* Ni4OF6 (P4/mbm): ML-r²SCAN+U hole eff. mass (c direction) 4 m_0
* Ba3Nd2O6 (I4/mmm), (103) slab, from the bulk band edges: ML-HSE (remark: 4f levels left out) EA -0.1 eV
* LaFe6Ge6 (P6/mmm): ML-r²SCAN imaginary part of the interband dielectric function at 1.25 eV 30
* dysprosium indate (P-1): ML-r²SCAN ε0 − ε∞ 12